Surrogate-model predictions

Compound, Symmetry, Case, Theory, Result
β-Ga2O3, -, Ti occupying one Ga site in the first coordination shell of a single Ti atom replacing Ga, surrogate HSE06, binding energy for E_F pinned at the conduction band's bottom 0 eV
monoclinic zirconium dioxide, #14, F substitutional on O next to an interstitial vanadium atom, surrogate HSE, binding energy E_b (positive = bound) for F_O^• + vanadium_i′ ⇌ (F_O-vanadium_i)^× 0.42 eV
sphalerite ZnSe, -, Si_Zn substitutional defect and substitutional Al on the Zn site side by side, ML-HSE06, binding energy (positive if they attract) (Al_Zn(+1) + Si_Zn(+2) → Al_Zn–Si_Zn(+3)) -0.62 eV
m-HfO2, -, Ti substituting for Hf with an extra Mn atom between lattice sites as its nearest neighbour, ML-predicted HSE06, Fermi-level-dependent binding energy at mid-gap 0.63 eV
hexagonal La2O3, -, Mg_La substitution next to Mg replacing a La atom, ML-predicted HSE06, binding energy (positive if they attract) (Mg_La(0) + Mg_La(0) → Mg_La–Mg_La(0)) 0.7 eV
4H-SiC, P63mc, "Te on Si's site next to vanadium (V, which isn't a vacancy) on Si's site", ML-estimated HSE, binding energy (positive if they attract) (Fermi level at the valence band's top) -0.68 eV
zinc-blende GaAs, -, Zn occupying one Ga site immediately neighbouring interstitial Cu, ML-estimated HSE06, association energy for Zn_Ga(-1) + Cu_i(+1) → Zn_Ga–Cu_i(0) 0.51 eV
C, Fd-3m, H_i-Mn_i pair, ML-HSE06, binding energy (positive if they attract) (Fermi level at the valence band's top) 0.28 eV